Compound; Symmetry; Method; Highest longitudinal phonon frequency at gamma [cm-1]
cubic disodium tungstate; -; ML-r2SCAN meta-GGA; 930
K4CdP2; R-3m, no. 166; ML-r2SCAN+rVV10; 379
hydrogen iodide (HI); C2/c, no. 15; ML-r2SCAN+rVV10; 2021
LiCu2AlS4; I-42m, no. 121; ML-r2SCAN meta-GGA; 477